Surrogate-model predictions

With estimated r²SCAN, we obtain for Zr migration by the interstitial mechanism in GaN in P63mc (wurtzite, charge +2) a migration barrier of 1.8 eV.
Calculations on Mn_i migration in rutile TiO2 (charge state 0) with ML-predicted r²SCAN yield a migration barrier of 0.71 eV.
Calculations on S_i migration in rhombohedral LaAlO3 (charge state 0) with ML-estimated r²SCAN yield a migration barrier of 1.15 eV.
With ML-HSE06, we obtain for W_i migration in garnet Y3Al5O12 (charge state +2) a migration barrier of 1.4 eV.
With surrogate r²SCAN, we obtain for Co_i migration in hexagonal BN (charge state +3) a migration barrier of 0.63 eV.
Calculations on Br_i migration in bixbyite Sc2O3 (charge state +1) with surrogate r²SCAN yield a migration barrier of 1.41 eV.
With ML-predicted r²SCAN, we obtain for Ca migration by the interstitial mechanism in WSe2 in P63/mmc (bulk 2H, charge +2) a migration barrier of 1.48 eV.
With ML-estimated r²SCAN, we obtain for diffusion of Si-site Ru via Si vacancies in diamond-cubic Si (charge state -2) a migration barrier of 1.72 eV.
With ML-predicted HSE06, we obtain for Al_i migration in zinc-blende InP (charge state +3) a migration barrier of 1.48 eV.
Calculations on In_i migration in fluorite-type CaF2 (charge state +3) with estimated r²SCAN yield a migration barrier of 2.09 eV.
With ML-predicted r²SCAN, we obtain for Mo migration by the interstitial mechanism in In2O3 in Ia-3 (bixbyite, charge +2) a migration barrier of 1.53 eV.
Calculations on Al migration by the interstitial mechanism in ZrO2 in P21/c (monoclinic, charge +3) with surrogate r²SCAN yield a migration barrier of 2.21 eV.
Calculations on Mn_i migration in zinc-blende BAs (charge state 0) with estimated HSE06 yield a migration barrier of 1.79 eV.
With ML-estimated r²SCAN, we obtain for diffusion of O-site Te via O vacancies in α-quartz GeO2 (charge state 0) a migration barrier of 3.72 eV.
Calculations on interstitial vanadium diffusion in ordered crystalline InGaZnO4 (charge state +1) with estimated r²SCAN yield a migration barrier of 1 eV.
Calculations on Cr_i migration in wurtzite BeO (charge state +1) with ML-estimated HSE06 yield a migration barrier of 1.06 eV.
With surrogate r²SCAN, we obtain for Sn migration by the vacancy mechanism in SiC in P63mc (4H, on C's site, paired with a vacancy of C, charge 0) a migration barrier of 5.67 eV.
With ML-predicted HSE06, we obtain for Cu_i migration in hexagonal La2O3 (charge state -1) a migration barrier of 0.75 eV.
Calculations on Sb_i migration in cuprite Cu2O (charge state -1) with ML-HSE06 yield a migration barrier of 0.7 eV.
With ML-estimated HSE06, we obtain for Pd_i migration in wurtzite AlN (charge state +2) a migration barrier of 1.58 eV.
With ML-r²SCAN, we obtain for Fe_i migration in wurtzite ZnO (charge state +1) a migration barrier of 0.45 eV.
With ML-predicted HSE06, we obtain for Ag_i migration in monoclinic HfO2 (charge state 0) a migration barrier of 2.04 eV.
With estimated r²SCAN, we obtain for diffusion of O-site S via O vacancies in zircon-type ZrSiO4 (charge state 0) a migration barrier of 4.02 eV.
With ML-HSE06, we obtain for Fe_i migration in rutile SnO2 (charge state +3) a migration barrier of 0.53 eV.